Approximate values from a learned model for real and hypothetical materials:

* cubic HfO2(110) on top of tetragonal BiOF(001), coincidence cell 2: ML-r2SCAN+rVV10 with HSE06 band edges hole barrier from HfO2 into BiOF 1.18 eV